Surrogate-model predictions for known or invented materials:

ML-DFT (r2SCAN) run on hexagonal GaTi2Nb2N3 in P6_3/mmc, #194, neutral vacant nitrogen site (Va_N), under nitrogen-rich conditions finished: formation energy = 2.86 eV
ML-r2SCAN+rVV10 run on monoclinic AgBiO2 in C2/c, #15, neutral vacant oxygen site (Va_O), under oxygen-rich conditions finished: formation energy = 2.72 eV
ML-DFT (r2SCAN) run on orthorhombic KGeTe3As2 in Pmmm, #47, neutral vacant germanium site (Va_Ge), under germanium-rich conditions finished: formation energy = 0.64 eV
ML-DFT (r2SCAN) run on MnGe3 in P63/mmc, neutral Mn vacancy, Mn-rich finished: formation energy = 0.90 eV
ML-DFT (r2SCAN) run on orthorhombic strontium indium oxide in Pnma, #62, neutral vacant strontium site (Va_Sr), under strontium-rich conditions finished: formation energy = 8.83 eV
ML-r2SCAN+rVV10 run on SrS3 in P21212, neutral S vacancy, S-rich finished: formation energy = 0.40 eV
ML-r2SCAN+rVV10 run on orthorhombic Sc2AlN3 in Imm2, #44, neutral vacant nitrogen site (Va_N), under nitrogen-rich conditions finished: formation energy = 3.33 eV
ML-DFT (r2SCAN) run on monoclinic GeO(SO4) in C2/c, #15, neutral vacant germanium site (Va_Ge), under germanium-rich conditions finished: formation energy = 10.15 eV
ML-DFT (r2SCAN) run on orthorhombic BaPt in Cmcm, #63, neutral vacant barium site (Va_Ba), under barium-rich conditions finished: formation energy = 3.60 eV
ML-DFT (r2SCAN) run on hexagonal Ti3GeN2 in P6_3/mmc, #194, neutral vacant nitrogen site (Va_N), under nitrogen-rich conditions finished: formation energy = 3.39 eV
ML-hybrid DFT (HSE06) run on monoclinic Cu3SnO4 in C2/m, #12, neutral vacant oxygen site (Va_O), under oxygen-rich conditions finished: formation energy = 3.15 eV
ML-DFT (r2SCAN) run on rhombohedral SeTeO6 in R-3, #148, neutral vacant oxygen site (Va_O), under oxygen-rich conditions finished: formation energy = 1.39 eV
ML-DFT (r2SCAN) run on orthorhombic Y2Ru3Ga9 in Cmcm, #63, neutral vacant gallium site (Va_Ga), under gallium-rich conditions finished: formation energy = 1.91 eV
ML-DFT (r2SCAN) run on Cu2MnGeS4 in I-42m, neutral Mn vacancy, Mn-rich finished: formation energy = 2.64 eV
ML-DFT (r2SCAN) run on trigonal Nb4C3Sb2 in P-3m1, #164, neutral vacant niobium site (Va_Nb), under niobium-rich conditions finished: formation energy = 3.02 eV
ML-hybrid DFT (HSE06) run on trigonal AlZrAsO6 in P312, #149, neutral vacant oxygen site (Va_O), under oxygen-rich conditions finished: formation energy = 3.93 eV